Predictions of a model fitted to DFT for possibly hypothetical materials:

With ML-HSE06, we obtain for Al4AuCu3Te8 [P1, No. 1] an estimated E_gap of 1.81 eV.

Calculations on Au7Os4Zn7Y5 [P-1, No. 2] with ML-r2SCAN yield a plasma frequency of 2.53 eV.

With ML-r2SCAN, we obtain for Fe2CdO6 [P-31m, No. 162] (remark: without LO-TO splitting) a highest-frequency Γ mode without LO–TO splitting of 691 1/cm.

With ML-r2SCAN+rVV10, we obtain for C18H21O6P [P1, No. 1] a formation enthalpy of -0.32 eV/atom.

With ML-r2SCAN+rVV10 with HSE06 band edges, we obtain for a Cd substitutional on Al (CdAl) in defect chalcopyrite Al2ZnTe4 (remark: further charges may be stable) a (0/1-) level relative to the valence band maximum of 0.22 eV.

Calculations on LiZr2N3 [Cmcm] with ML-r2SCAN yield a G of 63 GPa.

With ML-r2SCAN, we obtain for Pd3Mo2Mg [Cmme, No. 67] an estimated E_gap of 0.00 eV.

Calculations on the (011) face of RhTiNa2K4F12 [Immm, No. 71] (from the bulk band edges) with ML-HSE06 yield an IP of 4.88 eV.

Calculations on C6H8Cl2KN4 [P-1, No. 2] with ML-HSE06 yield an estimated E_gap of 4.13 eV.

Calculations on ScPdB4 [Pbam] with ML-r2SCAN yield a formation enthalpy of -0.51 eV/atom.

With an ML model of a dielectric-dependent hybrid with spin–orbit coupling, we obtain for Ba0.5Pb0.5HfO3/SrZrO3 on LaSc0.5In0.5O3(001) (remark: this method failed a lab check) a CBO (SrZrO3 relative to Ba0.5Pb0.5HfO3) of 0.76 eV.

Calculations on Ge–Si–S glass (45 at.% Ge, 50 at.% Si and 5 at.% S) with ML-r2SCAN+rVV10 (remark: a learned potential made the glass) yield an energy of formation ΔEf of 0.14 eV/atom.